Estimated by a model fitted to DFT

formula & method & remark & interfacial work of separation [J/m^2] \\
\hline
film of KBr (100) (Fm-3m) on Bi4Si3O12 (100) (I-43d) & ML-estimated r²SCAN+rVV10 & - & 0.51 \\
film of BeO2H2 (001) (P2_12_12_1) on RuSi (110) (P2_13) & ML-estimated r²SCAN+rVV10 & - & 0.42 \\
film of MgH2 (110) (P4_2/mnm) on ScPtSb (110) (F-43m) & ML-estimated r²SCAN+rVV10 & - & 1.23 \\
film of Nb6C5 (11-1) (C2/m) on HfS2 (0001) (P-3m1) & ML-estimated r²SCAN+rVV10 & this method failed a lab check: work of separation & 1.53 \\
Pm-3m YMg(100) on Fm-3m CaF2(110) & ML-estimated r²SCAN+rVV10 & this method failed a lab check: work of separation & 1.2 \\
film of InGaAs2 (100) (P-4m2) [zincblende (110)] on CsAu (110) (Pm-3m) & ML-estimated r²SCAN+rVV10 & - & 0.66 \\
P63/mcm Mn5Ge3(10-10) on P4/mmm MnIr(110) & ML-estimated r²SCAN+rVV10 & - & 3.59 \\
film of Ta3B2 (110) (P4/mbm) on BaAl2Te4 (100) (P4/nbm) & ML-estimated r²SCAN+rVV10 & this method failed a lab check: work of separation & 1.91 \\
Pm-3m BaNbO3(110) on R-3m Sr2NI(10-14) & ML-estimated r²SCAN+rVV10 & this method failed a lab check: work of separation & 0.68 \\
film of Mo2N (001) (I4_1/amd) on LaAsTe (101) (Pnma) & ML-estimated r²SCAN+rVV10 & this method failed a lab check: work of separation & 1.46 \\
film of YNiSb (110) (F-43m) on KLaO2 (0001) (R-3m) & ML-estimated r²SCAN+rVV10 & - & 0.5 \\
film of ScPd3 (110) (Pm-3m) on Co2B (211) (I4/mcm) & ML-estimated r²SCAN+rVV10 & - & 3.4 \\
Cmcm Nb2B3(010) on R-3 CrGeTe3(0001) & ML-estimated r²SCAN+rVV10 & this method failed a lab check: work of separation & 2.01 \\
film of ZrSi (010) (Cmcm) on Rh (110) (Fm-3m) & ML-estimated r²SCAN+rVV10 & - & 4.68 \\
film of Pd (100) (Fm-3m) on Ti2Se (100) (Pnnm) & ML-estimated r²SCAN+rVV10 & - & 4.24 \\
film of Pt2Si3 (0001) (P6_3/mmc) on Ca (111) (Fm-3m) & ML-estimated r²SCAN+rVV10 & - & 2.77 \\
P-6m2 MoP(10-10) on C2/m CuNbO3(110) & ML-estimated r²SCAN+rVV10 & this method failed a lab check: work of separation & 1.2 \\
I4/mmm HfH2(112) on Fm-3m Pt(100) & ML-estimated r²SCAN+rVV10 & - & 4.37 \\
film of LaCu2 (10-11) (P6/mmm) on YbSi2 (10-11) (P6/mmm) & ML-estimated r²SCAN+rVV10 & - & 2.01 \\
film of Ti3AlC (100) (Pm-3m) on Mo3B2 (201) (P4/mbm) & ML-estimated r²SCAN+rVV10 & - & 4.22 \\
Pnma Cr3C2(100) on Pm-3m ScF3(100) & ML-estimated r²SCAN+rVV10 & this method failed a lab check: work of separation & 0.91 \\
film of Ti (0001) on MoN (10−10) & ML-estimated r²SCAN+rVV10 & this method has passed no lab check, and failed one on pairs that react & 4.96 \\
film of Rh (111) on HfGeO4 (001) & ML-estimated r²SCAN+rVV10 & this method failed a lab check: a work of adhesion's change between two substrates & 1.28 \\
film of Ni3P (101) (I-4) on TlAgTe (001) (Pnma) & ML-estimated r²SCAN+rVV10 & this method failed a lab check: work of separation & 1.63 \\
Fm-3m HfB12(100) on Pm-3m YZn(100) & ML-estimated r²SCAN+rVV10 & - & 4.15 \\
film of Pt (110) (Fm-3m) on Nb3Ge (100) (Pm-3n) & ML-estimated r²SCAN+rVV10 & - & 6.02 \\
P63/mcm Y5Ge3(0001) on P-62m CaAgP(10-10) & ML-estimated r²SCAN+rVV10 & this method failed a lab check: work of separation & 2.38 \\
film of Zr3AlN (001) (Cmcm) on W (111) (Im-3m) & ML-estimated r²SCAN+rVV10 & - & 3.93 \\
Ir(001) on MoO2(010) (tugarinovite structure) & ML-estimated r²SCAN+rVV10 & this method has passed no lab check, and failed one on pairs that react & 2.39 \\
film of Pt (001) on V2C (111) & ML-estimated r²SCAN+rVV10 & this method has passed no lab check, and failed one on pairs that react & 4.84 \\
Pm-3m CoGa(110) on P21/m TiS3(10-1) & ML-estimated r²SCAN+rVV10 & this method failed a lab check: work of separation & 1.09 \\
film of Sn (100) (I4_1/amd) on TaN (11-20) (P-6m2) & ML-estimated r²SCAN+rVV10 & - & 2.5 \\